rubidium titanium telluride RbTi<sub>6</sub>Te<sub>8</sub> [P-3]; ML-r2SCAN+D4; enthalpy of formation -0.93 eV atom⁻¹
silver gold germanide Ag<sub>2</sub>Au<sub>3</sub>Ge [Pna2<sub>1</sub>]; ML-DFT-r2SCAN; enthalpy of formation 0.03 eV atom⁻¹
Ba-Mg-Pt-Sn compound Ba<sub>2</sub>MgPt<sub>4</sub>Sn<sub>3</sub> [P-4m2]; ML-DFT-r2SCAN; enthalpy of formation -0.85 eV atom⁻¹
Li<sub>7</sub>Y<sub>10</sub>S<sub>10</sub>N<sub>4</sub>O [P-3m1]; ML-DFT-r2SCAN; enthalpy of formation -2.07 eV atom⁻¹